Estimated by a model fitted to DFT

Crystal, Symmetry, System, Method, Migration barrier [eV]
SiC, P63mc, "vanadium migration by the interstitial mechanism, 4H, charge +1", surrogate HSE06, 3.05
Si, Fd-3m, "Mg migration by the vacancy mechanism, diamond-cubic, on Si's site, paired with a vacancy of Si, charge -4", ML-predicted HSE06, 2.03
monoclinic ZrO2, #14, "arsenic–vacancy pair moving on the oxygen sublattice, triply positive", ML-r2SCAN, 2.52
zincblende ZnS, #216, "As_i diffusion, singly positive", ML-predicted r2SCAN, 0.78